According to ML-r²SCAN with HSE06 band edges, the point defect Pt_Ga in monoclinic ordered CuGaSe₁.₅S₀.₅ in No. 5 (remark: further charges may be stable) has a transition level ε(−/0) measured from the VBM of 0.75 eV.
According to ML-HSE06, the point defect S_As in tetragonal Be₃AsS₄ in No. 121 (remark: further charges may be stable) has a transition level ε(−/0) measured from the VBM of 0.77 eV.
According to ML-HSE06, the point defect C_Se in monoclinic Ga₂GeSe₆ in No. 15 (remark: further charges may be stable) has a transition level ε(−/0) measured from the VBM of 1.07 eV.
According to ML-HSE06, the point defect N_S in orthorhombic Cd₃SeS₂ in No. 43 (remark: further charges may be stable) has a transition level ε(−/0) measured from the VBM of 0.46 eV.
According to ML-r²SCAN with HSE06 band edges, the point defect N_O in orthorhombic SrAgAsO₄ in No. 63 (remark: further charges may be stable) has a transition level ε(−/0) measured from the VBM of 1.62 eV.
At the ML-r²SCAN with HSE06 band edges level, N on Si's site in RbCa2Si3O8(OH) in P-1 (remark: further charges may be stable) shows a transition level ε(−/0) measured from the VBM of 3.22 eV.
According to ML-r²SCAN+rVV10 with HSE06 band edges, the point defect Hᵢ in rhombohedral RbLuTe₂ in No. 166 (remark: further charges may be stable) has a transition level ε(−/0) measured from the VBM of 0.81 eV.
At the ML-r²SCAN with HSE06 band edges level, the point defect B_Ge in orthorhombic Ru₂Ge₃ in No. 60 (remark: further charges may be stable) shows a transition level ε(−/0) measured from the VBM of 0.00 eV.
According to ML-DD-RSH-CAM, the point defect Mg_Te in trigonal Cu₂MgTe₂ in No. 164 (remark: further charges may be stable) has a transition level ε(−/0) measured from the VBM of 0.88 eV.
According to ML-r²SCAN with HSE06 band edges, the point defect As_S in monoclinic Ag₂PbS₃ in No. 14 (remark: further charges may be stable) has a transition level ε(−/0) measured from the VBM of 0.23 eV.
According to ML-r²SCAN with HSE06 band edges, Li on Mg's site in MgZrN2 in R-3m (remark: further charges may be stable) has a transition level ε(−/0) measured from the VBM of 0.00 eV.
At the ML-HSE06 level, the point defect v_As in hexagonal Sr₂CuAsTe in No. 194 (remark: further charges may be stable) shows a transition level ε(−/0) measured from the VBM of 1.16 eV.
According to ML-DD-RSH-CAM, the point defect N_S in monoclinic LaCuTeS in No. 14 (remark: further charges may be stable) has a transition level ε(−/0) measured from the VBM of 0.00 eV.
According to ML-HSE06, the point defect Fᵢ in orthorhombic tellurium tetrafluoride in No. 43 (remark: further charges may be stable) has a transition level ε(−/0) measured from the VBM of 2.03 eV.
At the ML-r²SCAN with HSE06 band edges level, the point defect Fe_Sc in hexagonal scandium mononitride in No. 186 (remark: further charges may be stable) shows a transition level ε(−/0) measured from the VBM of 2.42 eV.
According to ML-r²SCAN with HSE06 band edges, Ge on As's site in VRuAs in F-43m (remark: further charges may be stable) has a transition level ε(−/0) measured from the VBM of 0.00 eV.